Surrogate-model predictions (not simulated directly):

trigonal Ba₃SrTiWO₉ [P3m1] | ML-r2SCANh | total (electronic + ionic) dielectric constant: 33.7
Fe(110)/Mo-terminated A15-type Mo₃Si(110) interface | ML-r2SCAN+rVV10 (remark: this method failed a lab check) | ideal work of separation: 4.56 J/m2
Fe₇₂B₁₃Ni₁₀Si₅ amorphous alloy | ML-DFT (r2SCAN) (remark: a learned potential made the glass; the modulus is about 15% above a fully relaxed glass's) | Young's modulus E: 158 GPa
triclinic HfNb₂VO₈ (1-12) [P-1] | ML-DFT (r2SCAN) | surface energy per unit area: 1.07 J/m2
triclinic CsRbTa₂N₄ (01-2) [P1] | ML-r2SCAN+rVV10 | E_vac − E_VBM: 2.88 eV
SrAgAlSn2 [I-4m2], (001) surface | ML-RPBE | DFT (RPBE) adsorption energy for H*: 0.10 eV
hexagonal Sc₄InC₂S [P-6m2] | ML-r2SCAN, from the Fermi surface | average plasma frequency ω_p: 3.19 eV
trigonal Lu₂CuN [P-3m1] | ML-DFT (r2SCAN) | bulk modulus B: 110 GPa
tetragonal CaSiAs₂ [P4₁2₁2], Al_{Si} defect | an ML model of the study of a defect (r2SCAN, against HSE06's band edges) (remark: further charges may be stable) | ΔE_f of the defect at midgap under optimal growth conditions for its formation: 0.26 eV
Y2InSiTe5 [C2] | ML-HSE06 with spin-orbit coupling | estimated bandgap energy: 0.55 eV
monoclinic Fe₂Al₂Se₅ (010) [Cm], from the bulk band edges | ML-hybrid DFT (HSE06) | E_vac − E_VBM: 5.70 eV
interface between YAs and Ga₂AsP(001) | ML-r2SCAN with HSE06 band edges (remark: this method failed a lab check) | n-type Schottky barrier height: 1.20 eV